{"compound": "La3AlO", "space_group": "Cmcm", "method": "ML-r2SCAN+rVV10", "G [GPa]": 31.7}
{"compound": "Ca₃In₃As₂PSe₃", "space_group": "Cm, monoclinic", "system": "carriers: electrons", "method": "ML-HSE06 with spin-orbit coupling where it matters, over all directions", "electron band mass [mₑ]": 0.181}
{"compound": "a-ZrO₂/Al₃Fe interface, with 4.5 O/nm² at the interface", "method": "ML-r2SCAN", "remark": "a learned potential made the glass", "work of separation with slabs frozen at the interface geometry [J/m²]": 3.11}
{"compound": "RhRu2O6", "space_group": "Cmmm", "system": "(151) surface", "method": "ML-r2SCAN", "surface energy per unit area [J/m²]": 1.52}